Ti$_{4}$Rh$_{4}$Pt$_{5}$ in I4/m, no. 87 by ML-r2SCAN → interband ε2 (0.75 eV) 59
Y$_{2}$Ni$_{6}$B in R-3m, no. 166 by ML-r2SCAN → interband ε2 (0.75 eV) 37.9
Cu$_{3}$Sn$_{6}$GePt$_{4}$Au$_{2}$ in P-3m1, no. 164 by ML-r2SCAN → interband ε2 (0.75 eV) 59
Ni$_{4}$Rh$_{5}$Se$_{11}$I$_{3}$ in I4/mmm, no. 139 by ML-r2SCAN → interband ε2 (0.75 eV) 15.9
Y$_{3}$O$_{3}$Si in Cmcm, no. 63 by ML-r2SCAN → interband ε2 (0.75 eV) 4.34
LaAgSi3 in I4mm by ML-r2SCAN → interband ε2 (0.75 eV) 36.4
AlV$_{2}$Ge$_{2}$N in P4$_{2}$/mnm, no. 136 by ML-r2SCAN → interband ε2 (0.75 eV) 30.7
Ni2BeSi2 in P4/mmm by ML-r2SCAN → interband ε2 (0.75 eV) 23.8
Sr2LaIn2Sb4 in C2/m by ML-r²SCAN+rVV10 → interband ε2 (0.75 eV) 10.6
Y$_{3}$CaIn$_{3}$Ge$_{2}$ in P3, no. 143 by ML-r2SCAN → interband ε2 (0.75 eV) 27.2
La$_{8}$O in Imm2, no. 44 by ML-r2SCAN → interband ε2 (0.75 eV) 71
Pd$_{6}$Au$_{5}$Ge in Immm, no. 71 by ML-r2SCAN → interband ε2 (0.75 eV) 43.4
LiPb$_{2}$OsO$_{6}$ in Pmmm, no. 47 by ML-r2SCAN → interband ε2 (0.75 eV) 4.79
WPd$_{3}$Cu$_{2}$ in P4/mmm, no. 123 by ML-r2SCAN → interband ε2 (0.75 eV) 55
V$_{7}$Rh$_{6}$ in P2$_{1}$, no. 4 by ML-r2SCAN → interband ε2 (0.75 eV) 75
Sc$_{5}$Cr$_{3}$ in P6$_{3}$/mcm, no. 193 by ML-r2SCAN → interband ε2 (0.75 eV) 40.6